Estimates for ideal, clean interfaces

formula, method, remark, work of separation [J m⁻²]
Cu2HgSiSe4 (110) [Pmn2_1] on an AlGaN2 (010) [Pmc2_1] [wurtzite (10-10)] substrate, ML-r²SCAN+rVV10, -, 0.75
TaGe2 (0001) [P6_222] on a LaGa2 (0001) [P6/mmm] substrate, ML-r²SCAN+rVV10, -, 2.66
P6/mmm ScB2(10-11) on Pnnm NiSb2(010), ML-r²SCAN+rVV10, -, 1.55
P-6m2 LiPd(0001) on P63/mmc Nb2AlC(10-10), ML-r²SCAN+rVV10, -, 2.54
HfSiS (001) [P4/nmm] on a Na (110) [Im-3m] substrate, ML-r²SCAN+rVV10, -, 0.75
R-3c Ni3C(11-23) on C2/m Hf2Te(001), ML-r²SCAN+rVV10, -, 2.38
Pm-3m LaPd3(111) on Im-3m Mo(110), ML-r²SCAN+rVV10, -, 3.38
IrGe (001) [Pnma] on a PtF4 (010) [Fdd2] substrate, ML-r²SCAN+rVV10, this method failed a lab check: work of separation, 2.09
Ir (100) [Fm-3m] on a FeAl3Si2 (001) [Pbcn] substrate, ML-r²SCAN+rVV10, -, 5.58
LaGa2 (10-11) [P6/mmm] on a Li2CeP2 (0001) [P-3m1] substrate, ML-r²SCAN+rVV10, this method failed a lab check: work of separation, 1.03
Cu (001) coating on WB (110), ML-r²SCAN+rVV10, "this method has passed no lab check, and failed one on pairs that react", 3.21
Cr3Si (111) [Pm-3n] on a SiO2 (10-10) [P3_221] substrate, ML-r²SCAN+rVV10, this method failed a lab check: work of separation, 2.98